Estimates from a network trained on simulations for known or invented materials.

When amorphous Al48Si41La11 oxide is calculated with ML-r2SCAN+rVV10 (remark: a learned potential made the glass), the elastic modulus is 92 GPa.
When a (22-1)-oriented surface of Na(H2S)(SeH) (C2/m) is calculated with ML-r2SCAN+rVV10, the VBM depth below vacuum is 5.64 eV.
We ran ML-DFT-r2SCAN on SnSi23O48 (C2/m) and found that its high-frequency dielectric constant ε_∞ is 2.72.
When a pair of Sr_Pb and Pb_Sr antisite defects in Sr2PbO4 (Fddd) (charge: 0) is calculated with ML-r2SCAN+U, the E_f (close antisite pair) is 2.44 eV.